Output of a DFT surrogate for real and hypothetical materials (not first-principles results):

AtLiO6Ra2 (Fm-3m) by ML-r2SCAN meta-GGA → m_h* 3.04 m_e
In2Mg2Se5 (P-3m1) by ML-r2SCAN and r2SCAN+rVV10 → static dielectric constant 12.0
Al2MgN4Si (I-42m), Li_Mg center by ML-r2SCAN with HSE06 band edges (remark: further charges may be stable) → acceptor ionization energy (1−/0) 1.45 eV
HgTe2Zn (I-42d), La_Hg center by ML-HSE06 hybrid DFT (remark: further charges may be stable) → charge-state transition level (0/1+) referenced to the VBM 1.04 eV
Al0.8Hf0.2O1.6/4H-SiC insulator-semiconductor interface by ML-r2SCAN with hybrid band edges (remark: a learned potential made the glass; this method failed a lab check) → ΔE_c (insulator relative to the semiconductor) 1.11 eV
Ba2FeMn2N3Ni (Immm) by ML-r2SCAN meta-GGA → formation enthalpy -0.55 eV per atom
Ni(111)/B-terminated aluminium diboride-structured ScB2(11−21) stack by ML-r2SCAN+rVV10 (remark: this method failed a lab check) → separation work 4.65 J m-2
amorphous GeO2–Y2O3 (94.2 mol% GeO2, 5.8 mol% Y2O3) by ML-r2SCAN meta-GGA (remark: a learned potential made the glass) → formation energy per atom (ΔE_f) -2.24 eV per atom
Ag3MgPaSe5 (P21/m) by ML-GW (G0W0@r2SCAN) → estimated band-gap energy 1.46 eV
B2Be3O6 (R-3c) by ML-r2SCAN and r2SCAN+rVV10 → static dielectric constant 5.23
GeTe4Zr (Cmc21), N_Te center by ML-r2SCAN+rVV10 with HSE06 band edges (remark: further charges may be stable) → acceptor ionization energy (1−/0) 0.04 eV
AgCrIn2Se7Zn2 (I-42m) by ML-r2SCAN meta-GGA → static dielectric constant 11.4
BaMo6Te6 (P-6) by ML-r2SCAN+rVV10 → intraband plasma frequency 1.51 eV
LiMo3O8Sc (P3m1), V_Mo center by ML-r2SCAN with HSE06 band edges (remark: further charges may be stable) → acceptor ionization energy (1−/0) 1.61 eV
1L GeS supported on Td-MoTe2 by ML-r2SCAN+rVV10 → work of separation without relaxation 0.31 J m-2
AgGa2Ni (P-3m1), Ga and Ni on each other's sites, charge: 0 by ML-r2SCAN meta-GGA → energy cost of swapping two nearby atoms 1.47 eV
MoTeSe (Cm) by ML-HSE06 hybrid DFT → optical dielectric constant 13.6
AgAsCaS3 (P213), H_S center by an ML model of the study of a defect (r2SCAN, against HSE06's band edges, with one trapped carrier's self-interaction removed) (remark: further charges may be stable) → defect formation energy E_f (E_F at midgap, most favorable chemical potentials) 1.74 eV
Mn3Nb2Sn (P63/mmc) by ML-DFT (PBEsol) → incompressibility 214 GPa
BeCuAsSe3 (Pna21), (110) surface by ML-r2SCAN meta-GGA → valence band maximum below the vacuum level 5.20 eV
Cu2SiSe3(010)/LiAlGe(100) interface by ML-r2SCAN+rVV10 (remark: this method failed a lab check) → ideal work of separation (W_sep) 1.11 J m-2
NiAl(110)/β-NaFeO2-structured LiGaO2(010) stack by ML-r2SCAN+rVV10 (remark: this method failed a lab check) → separation work 1.43 J m-2
Cu3FeZr12 (P-6m2) by ML-DFT (PBEsol) → incompressibility 109 GPa
amorphous Al2O3–ZrO2–SiO2–BaO (68.1 mol% Al2O3, 20.2 mol% ZrO2, 6.7 mol% SiO2, 5 mol% BaO) by ML-r2SCAN meta-GGA (remark: a learned potential made the glass) → static dielectric constant 10.0